Surrogate-model predictions for materials that may not exist

cubic VRh₃(111) on hexagonal NbN(101̄0) was studied in ML-r2SCAN+rVV10, where its ΔΦ (VRh₃ relative to NbN) equals -0.42 eV. Y₄Rh₂Pt [R3̄m, rhombohedral] was studied in ML-r2SCAN, where its density of states at the Fermi level with spin-orbit coupling equals 0.479 per eV per atom.